Q: What does ML-r²SCAN give for a largely disordered CaPt/HfSiO₄ stack (remark: a learned potential made the glass; this method failed a lab check)?
A: The effective work function (EWF) is 3.69 eV.

Task: estimate the ML-r²SCAN result for a Ca₃Be/Al₂O₃ stack (remark: a learned potential made the glass; this method failed a lab check).
Answer: effective work function (EWF) 3.27 eV

Q: What does ML-r²SCAN give for a crystalline Mo₃TaC₄/ZrO₂ stack (remark: a learned potential made the glass; this method failed a lab check)?
A: The effective work function (EWF) is 4.14 eV.

Q: What does ML-r²SCAN give for largely disordered LuTi on amorphous ZrO2 (remark: a learned potential made the glass; this method failed a lab check)?
A: The effective work function (EWF) is 3.51 eV.

Task: estimate the ML-r²SCAN result for a Si₃Tc/ZrO₂ stack (remark: a learned potential made the glass; this method failed a lab check).
Answer: effective work function (EWF) 3.88 eV

Task: estimate the ML-r²SCAN result for Sn3Ir on amorphous Al2O3 (remark: a learned potential made the glass; this method failed a lab check).
Answer: effective work function (EWF) 4.24 eV

Q: What does ML-r²SCAN give for a crystalline W₃TiN₄/HfSiO₄ stack (remark: a learned potential made the glass; this method failed a lab check)?
A: The effective work function (EWF) is 5.05 eV.

Task: estimate the ML-r²SCAN result for Ti3Sc on amorphous HfO2 (remark: a learned potential made the glass; this method failed a lab check).
Answer: effective work function (EWF) 3.44 eV

Q: What does ML-r²SCAN give for a crystalline Nb₃Re/ZrO₂ stack (remark: a learned potential made the glass; this method failed a lab check)?
A: The effective work function (EWF) is 3.76 eV.

Task: estimate the ML-r²SCAN result for crystalline NbZrC2 on amorphous Al2O3 with 2 O/nm² between them (remark: a learned potential made the glass; this method failed a lab check).
Answer: effective work function (EWF) 5.34 eV

Task: estimate the ML-r²SCAN result for a Bi₃Ir/Al₂O₃ stack (remark: a learned potential made the glass; this method failed a lab check).
Answer: effective work function (EWF) 4.22 eV

Q: What does ML-r²SCAN give for a Cr₃Ta/ZrO₂ stack (remark: a learned potential made the glass; this method failed a lab check)?
A: The effective work function (EWF) is 4.04 eV.

Q: What does ML-r²SCAN give for a Sc₃Be/ZrO₂ stack (remark: a learned potential made the glass; this method failed a lab check)?
A: The effective work function (EWF) is 3.61 eV.

Q: What does ML-r²SCAN give for a PdIr/Al₂O₃ stack (remark: a learned potential made the glass; this method failed a lab check)?
A: The effective work function (EWF) is 4.85 eV.

Q: What does ML-r²SCAN give for a ZrRu/Al₂O₃ stack (remark: a learned potential made the glass; this method failed a lab check)?
A: The effective work function (EWF) is 3.73 eV.

Q: What does ML-r²SCAN give for a Nb₃Al/SiO₂ stack (remark: a learned potential made the glass; this method failed a lab check)?
A: The effective work function (EWF) is 3.98 eV.

Task: estimate the ML-r²SCAN result for largely disordered Re3Ca on amorphous ZrO2 (remark: a learned potential made the glass; this method failed a lab check).
Answer: effective work function (EWF) 3.57 eV

Task: estimate the ML-r²SCAN result for a crystalline NbZrN₂/ZrO₂ stack (remark: a learned potential made the glass; this method failed a lab check).
Answer: effective work function (EWF) 3.52 eV

Q: What does ML-r²SCAN give for a Ta₃Pt/SiO₂ stack (remark: a learned potential made the glass; this method failed a lab check)?
A: The effective work function (EWF) is 4.15 eV.

Task: estimate the ML-r²SCAN result for La3Al on amorphous Al2O3 (remark: a learned potential made the glass; this method failed a lab check).
Answer: effective work function (EWF) 3.38 eV

Task: estimate the ML-r²SCAN result for Ga3Re on amorphous HfSiO4 (remark: a learned potential made the glass; this method failed a lab check).
Answer: effective work function (EWF) 4.19 eV

Task: estimate the ML-r²SCAN result for a Mg₃Ir/ZrO₂ stack, with 7 O/nm² at the interface (remark: a learned potential made the glass; this method failed a lab check).
Answer: effective work function (EWF) 3.65 eV

Task: estimate the ML-r²SCAN result for a crystalline RhW/ZrO₂ stack, with 2 O/nm² at the interface (remark: a learned potential made the glass; this method failed a lab check).
Answer: effective work function (EWF) 4.35 eV

Task: estimate the ML-r²SCAN result for a MoCu/SiO₂ stack (remark: a learned potential made the glass; this method failed a lab check).
Answer: effective work function (EWF) 3.99 eV